Estimates for ideal, clean interfaces

formula; functional; work of separation [J/m²]
trigonal Er2O2Se (0001) covered by tetragonal TeO2 (110); estimated r2SCAN+rVV10; 0.78
cubic Mg2Sn (111) covered by hexagonal CaAgAs (10-10); estimated r2SCAN+rVV10; 1.28